Rough figures, taken from calculations and perturbed at random.

Modelling N on O's site next to N on O's site in monoclinic HfO2 (P21/c) with approximate HSE06, one finds that the transition level ε(3+/2+) measured down from the CBM is 4.25 eV.
Result for the Re_W–V_S center in 2H-tungsten disulfide, approximate HSE06 level, transition level ε(+/0) measured down from the CBM: about 1.30 eV.
In approximate HSE06, the transition level ε(0/−) measured down from the CBM associated with the C_O–Y_Al center in corundum (alumina) is about 4.52 eV.
For the Bi_Si–C_i center in diamond cubic silicon (remark: the host may rearrange around Bi_Si–C_i(0); the host may rearrange around Bi_Si–C_i(-1)), we find the approximate HSE06 transition level ε(0/−) measured down from the CBM to be about 0.7 eV.
The transition level ε(+/−) measured down from the CBM obtained with approximate HSE06 for the F_O–O_i center in beta-gallium oxide (remark: the host may rearrange around F_O–O_i(+1); F_O–O_i(-1) has rearranged away from the named sites) is 2.5 eV.
Within the approximate HSE06 approximation, the transition level ε(2+/+) measured down from the CBM for the B_Al–Si_Al center in wurtzite aluminum nitride takes the value about 5.7 eV.
At the approximate HSE06 level, the transition level ε(2+/0) measured down from the CBM for the Cl_O–H_i center in α-alumina is about 2.7 eV.
The approximate HSE06 number for the transition level ε(+/−) measured down from the CBM of Si on C's site next to interstitial F in 4H-SiC (P63mc) is 1.9 eV.
For the V_Be–V_Be center in bromellite (beryllium oxide) (remark: v_Be–v_Be can rearrange into a lower defect), approximate HSE06 gives the transition level ε(−/2−) measured down from the CBM as 7.30 eV.
Estimated transition level ε(+/0) measured down from the CBM for the N_B–H_i center in hexagonal boron nitride (approximate HSE06): 2.71 eV.
Within the approximate HSE06 approximation, the transition level ε(0/2−) measured down from the CBM for C on Si's site next to Ge on Si's site in alpha-quartz SiO2 (P3221) (remark: the host may rearrange around C_Si–Ge_Si(-2)) takes the value about 1.20 eV.
